{"formula": "AlₓGa₁₋ₓP (x = 0.5)/Al₀.₆₈₇₅Ga₀.₃₁₂₅As₀.₄₃₇₅P₀.₅₆₂₅ interface, pseudomorphic on GaP(001)", "xc": "ML-HSE06+SOC", "remark": "this method failed a lab check", "valence band discontinuity ΔEv (positive if higher in Al₀.₅Ga₀.₅P) [eV]": -0.25}
{"formula": "In0.3125Ga0.6875P0.875Sb0.125/Al0.6875Ga0.3125As on GaAs0.5P0.5(110)", "xc": "ML-HSE06+SOC", "remark": "this method failed a lab check", "valence band discontinuity ΔEv (positive if higher in In₀.₃₁₂₅Ga₀.₆₈₇₅P₀.₈₇₅Sb₀.₁₂₅) [eV]": 0.29}
{"formula": "In0.8125Ga0.1875P/GaAs0.75Sb0.25 on InP(001)", "xc": "ML-HSE06+SOC", "remark": "this method failed a lab check", "valence band discontinuity ΔEv (positive if higher in In₀.₈₁₂₅Ga₀.₁₈₇₅P) [eV]": -0.67}
{"formula": "InₓAl₁₋ₓP (x = 0.75)/InₓGa₁₋ₓSb (x = 0.1875) interface, pseudomorphic on InP(110)", "xc": "ML-HSE06+SOC", "remark": "this method failed a lab check", "valence band discontinuity ΔEv (positive if higher in In₀.₇₅Al₀.₂₅P) [eV]": -1.45}
{"formula": "Si0.25Ge0.6875Sn0.0625/Si0.78125Ge0.21875 on Si(001)", "xc": "ML-HSE06+SOC", "remark": "this method failed a lab check", "valence band discontinuity ΔEv (positive if higher in Si₀.₂₅Ge₀.₆₈₇₅Sn₀.₀₆₂₅) [eV]": 0.72}
{"formula": "InAs/Zn0.1875Cd0.125Mg0.6875Se on GaSb(001)", "xc": "ML-HSE06+SOC", "remark": "this method failed a lab check", "valence band discontinuity ΔEv (positive if higher in InAs) [eV]": 1.29}
{"formula": "InₓAl₁₋ₓAs (x = 0.375)/AlAs₁₋ₓPₓ (x = 0.375) interface, pseudomorphic on In₀.₅₆₂₅Al₀.₄₃₇₅As(001)", "xc": "ML-HSE06+SOC", "remark": "this method failed a lab check", "valence band discontinuity ΔEv (positive if higher in In₀.₃₇₅Al₀.₆₂₅As) [eV]": 0.15}
{"formula": "GaSb/In0.3125Al0.6875As on GaSb(001)", "xc": "ML-HSE06+SOC", "remark": "this method failed a lab check", "valence band discontinuity ΔEv (positive if higher in GaSb) [eV]": 0.71}
{"formula": "In₀.₈₁₂₅Al₀.₁₈₇₅P₀.₄₃₇₅Sb₀.₅₆₂₅/In₀.₃₇₅Al₀.₆₂₅As₀.₅Sb₀.₅ interface, pseudomorphic on InAs(001)", "xc": "ML-HSE06+SOC", "remark": "this method failed a lab check", "valence band discontinuity ΔEv (positive if higher in In₀.₈₁₂₅Al₀.₁₈₇₅P₀.₄₃₇₅Sb₀.₅₆₂₅) [eV]": 0.18}
{"formula": "GaAs₁₋ₓSbₓ (x = 0.0625)/GaAs₁₋ₓSbₓ (x = 0.125) interface, pseudomorphic on GaAs(001)", "xc": "ML-HSE06+SOC", "remark": "this method failed a lab check", "valence band discontinuity ΔEv (positive if higher in GaAs₀.₉₃₇₅Sb₀.₀₆₂₅) [eV]": -0.10}
{"formula": "GaAs₁₋ₓPₓ (x = 0.4375)/GaP interface, pseudomorphic on Al₀.₆₂₅Ga₀.₃₇₅P(001)", "xc": "ML-HSE06+SOC", "remark": "this method failed a lab check", "valence band discontinuity ΔEv (positive if higher in GaAs₀.₅₆₂₅P₀.₄₃₇₅) [eV]": 0.42}
{"formula": "In0.5Ga0.5P/Al0.3125Ga0.6875As0.625P0.375 on GaAs(001)", "xc": "ML-HSE06+SOC", "remark": "this method failed a lab check", "valence band discontinuity ΔEv (positive if higher in In₀.₅Ga₀.₅P) [eV]": -0.18}
{"formula": "In0.25Ga0.75As0.8125P0.1875/CdS0.9375Te0.0625 on Zn0.5625Cd0.4375Se(001)", "xc": "ML-HSE06+SOC", "remark": "this method failed a lab check", "valence band discontinuity ΔEv (positive if higher in In₀.₂₅Ga₀.₇₅As₀.₈₁₂₅P₀.₁₈₇₅) [eV]": 1.07}
{"formula": "InₓGa₁₋ₓAs (x = 0.625)/HgₓMg₁₋ₓSe (x = 0.4375) interface, pseudomorphic on AlSb(001)", "xc": "ML-HSE06+SOC", "remark": "this method failed a lab check", "valence band discontinuity ΔEv (positive if higher in In₀.₆₂₅Ga₀.₃₇₅As) [eV]": 0.92}
{"formula": "CdSe/CdS₁₋ₓTeₓ (x = 0.375) interface, pseudomorphic on GaSb(110)", "xc": "ML-HSE06+SOC", "remark": "this method failed a lab check", "valence band discontinuity ΔEv (positive if higher in CdSe) [eV]": -0.29}
{"formula": "GaAs₀.₅P₀.₂₅Sb₀.₂₅/InₓAl₁₋ₓAs (x = 0.4375) interface, pseudomorphic on GaAs(001)", "xc": "ML-HSE06+SOC", "remark": "this method failed a lab check", "valence band discontinuity ΔEv (positive if higher in GaAs₀.₅P₀.₂₅Sb₀.₂₅) [eV]": 0.43}